| compound | space group | system | functional | remark | result |
|---|---|---|---|---|---|
| BaAlSiO4F | C2/c | at 300 K | ML-DFT (r2SCAN) | - | phonon frequency at which cumulative κ_lat reaches 90% of the total 479 cm-1 |
| Ni14FeN5 | Cmmm, no. 65 | - | ML-PBE0 | - | site magnetic moment (max.) 3.22 μB |
| P-3m1 TiSe2(0001) on I-42d AgAlTe2(110) | - | - | ML-r2SCAN+rVV10 | - | interfacial dipole shift 0.35 eV |
| C8H8BrAgN2 | P-1, no. 2 | - | ML-DFT (r2SCAN) | - | non-SOC r2SCAN band gap 2.82 eV |
| Ra2PdNF9 | Ama2, no. 40 | - | ML-DFT (r2SCAN) | - | Young's modulus E 38.3 GPa |
| AgCa4GaS8 | R-3 | at 300 K | ML-DFT (r2SCAN) | - | anharmonic linewidth/frequency (heat-capacity-weighted, %) 3.94 |
| ZnCuAu2 | Cmcm, no. 63 | - | ML-DFT (r2SCAN) | - | imaginary dielectric function ε_2 (interband only) at 0.5 eV 77 |
| LaGe (lanthanum monogermanide) | Cmcm, no. 63 | - | ML-DFT (r2SCAN) | - | Young's modulus E 95 GPa |
| HfP2 (hafnium diphosphide) | P21/m, no. 11 | - | ML-DFT (r2SCAN) | - | min. plasma freq. 1.38 eV |
| Fm-3m PbS(111) on P-6m2 NbN(10-10) | - | - | ML-r2SCAN+rVV10 | - | shortest interfacial contact distance 2.88 angstrom |
| CaY2Al | I4/mmm | - | ML-DFT (r2SCAN) | - | imaginary dielectric function ε_2 (interband only) at 5 eV 4.46 |
| Hf10Sc5Al3In9 | R3m | - | ML-DFT (r2SCAN) | - | min. plasma freq. 1.36 eV |
| Hf7Cu14Te15Se2S7 | P1, no. 1 | Nb replacing Hf | ML-r2SCAN with HSE06 band edges | further charges may be stable | E_CBM - E(+/0) 0.82 eV |
| C8H12N2S4 | P21/c, no. 14 | - | ML-r2SCAN+rVV10 | - | cohesive energy 4.39 eV atom⁻¹ |
| DyBO3 (dysprosium borate) | P-1, no. 2 | - | ML-r2SCAN, of the electrons alone, at long wavelengths | - | refraction index 1.84 |
| Lu3MoO7 | P212121, no. 19 | - | ML-r2SCAN+U and HSE06 | - | maximum g_33 over all directions 5 mV m/N |
| P42/mnm IrO2(101) on P42/mnm MgF2(110) | - | - | ML-r2SCAN+rVV10 | - | shortest interfacial contact distance 2.01 angstrom |
| CFe2Mo3O12 | P-1, no. 2 | - | ML-hybrid DFT (HSE06) | - | predicted smallest direct band-gap energy E_g,dir 2.08 eV |
| Ca2SiO4 | P21/c | La on Ca's site, in the growth that favours it most | ML-r2SCAN with HSE06 band edges | further charges may be stable | charge-state -1 formation energy (E_F at the VB maximum) 7.97 eV |
| IrIn3Al4 | R3, no. 146 | - | ML-DFT (r2SCAN) | - | dip reflectance 61.9 % |
| TaAgMn | Fmm2 | - | ML-DFT (r2SCAN) | - | optical dielectric constant (real part, 633 nm) -0.1 |
| Pt5Mg4In | P4/mmm, no. 123 | - | ML-DFT (r2SCAN) | - | ω_p,max 6.98 eV |
| TlAcS2 | R-3m | at 300 K | ML-r2SCAN+rVV10 | - | phonon frequency at which cumulative κ_lat reaches 50% of the total 42.6 cm-1 |
| AlSb0.4375As0.5625–Al0.625In0.375As heterointerface, pseudomorphic on GaSb(001) | - | - | ML-HSE06 + SOC | - | predicted energy gap of In0.375Al0.625As 1.08 eV |